Within ML-r2SCAN+rVV10, V5Si3(110) on a SrHCl(001) substrate (remark: this method failed a lab check) is found to have a work of separation of 0.7 J/m².
Within ML-r2SCAN+rVV10, TiH2(101) on a rhombohedral GeTe(11-20) substrate (remark: this method failed a lab check) is found to have a work of separation of 1.0 J/m².
hexagonal NbN(10-10) on a ScPt3(110) substrate was studied in ML-r2SCAN+rVV10 (remark: this method failed a lab check), where its work of separation equals 2.8 J/m².
Within ML-r2SCAN+rVV10, Cu3PSe4(010) on a W5Si3(100) substrate, coincidence cell 4 (remark: this method failed a lab check) is found to have a work of separation of 1.9 J/m².